Wherever a method is named below, the value is a machine-learned estimate of what it would give, not a calculation or measurement. Some random noise has been added.

Surrogate r2SCAN meta-GGA | the C_Si substitutional defect at the junction of Mo3Ge and Si(111) (remark: an idealized interface) | dopant segregation energy (best interface site relative to the semiconductor interior, negative if the interface is preferred) | 0.1 eV
The binding energy (positive if they attract) (between neutral defects) that surrogate HSE06 hybrid DFT assigns to a pair made of gold at the titanium position and interstitial silver in antiferrodistortive SrTiO3 is 2.4 eV.
Surrogate HSE06 hybrid DFT puts the binding energy (positive if they attract) (between neutral defects) for the (Pd_Zr–B_i) defect complex in ordered Hf0.5Zr0.5O2 (Pc, monoclinic, alloy in an ordered configuration) at about 6.7 eV.
The surrogate r2SCAN meta-GGA prediction for the dopant segregation energy (best interface site relative to the semiconductor interior, negative if the interface is preferred) of an interstitial Al atom in the interfacial region of a-Hf2La2O7/Si(100) (remark: an idealized interface; a learned potential made the glass) is -3.69 eV.
Modelling the W (bcc)/SiGe(100) heterointerface hosting Co at an interstitial site (remark: an idealized interface) with surrogate r2SCAN meta-GGA, one finds that the interface segregation energy (referenced to the dopant inside the semiconductor, negative if the best interface site attracts it) is -1.9 eV.
We consider the Ru_i–Ti_Hf complex in HfO2 (hafnia) (Pca2_1), for which the surrogate HSE06 hybrid DFT association energy (neutral pair from neutral constituents, > 0 is attractive) is about 1.9 eV.
In this work, the interstitial detachment energy (cost of moving the added interstitial far from the cluster, all species neutral) for the Zr_i defect attached to a vacancy whose nearest neighbours include three Se in diamond-cubic Ge (Fd-3m) at the surrogate HSE06 hybrid DFT level is about 2.3 eV.
Turning to an interface holding Mn impurities at 9.2e14 cm⁻² between Cr(110) and Sn-ended Zr2SnC(0001) (211 MAX type) (remark: not checked against measurements), the surrogate r2SCAN meta-GGA work of separation amounts to about 3.38 J/m^2.
According to surrogate r2SCAN meta-GGA, the segregation energy (energy change on moving the dopant from inside the semiconductor to its most stable interface site) for Be at a site normally held by Si at the plane of contact between Mg (hcp) and SiGe(110) (remark: an idealized interface) equals about -0.6 eV.
Surrogate r2SCAN meta-GGA puts the best-site segregation energy (interface minus semiconductor interior) for the Bi_Si substitutional defect at the plane of contact between a-Al0.9Mg0.1O1.45 and SiGe(100) (remark: an idealized interface; a learned potential made the glass) at -0.7 eV.
Note that the surrogate r²SCAN+rVV10 relaxed work of separation (impurity left on the energetically preferred surface) for an overlayer of Ta(110) on Pd2Si(10-11) (Fe2P type) with 2.3 N atoms per square nanometre at the buried interface (remark: this method has passed no lab check, and failed one on pairs that react) is 3.2 J/m^2.
The pair binding energy (neutral charge states, negative if unbound) that surrogate HSE06 hybrid DFT assigns to the As_W substitutional defect paired with a single B adatom at nearest-neighbour distance in single-layer WS2 is 4.14 eV.
At the surrogate HSE06 hybrid DFT level, the binding energy (positive if they attract) (between neutral defects) for a pair made of substitutional niobium on the tungsten site and substitutional ruthenium on the tungsten site in 2H-WS2 (P63/mmc) is 0.57 eV.
The segregation energy for the RhSb (relaxed from COD 9009911)/Si(100) heterointerface hosting one Se atom in place of a host Si atom (remark: an idealized interface), according to surrogate r2SCAN meta-GGA, is -2.2 eV.
With exchange and correlation described by surrogate HSE06 hybrid DFT, the binding energy of the complex (neutral pair from neutral constituents, positive means attraction) for the S(O)–Cuᵢ complex in monoclinic hafnium(IV) oxide (P2₁/c) is about 0.6 eV.
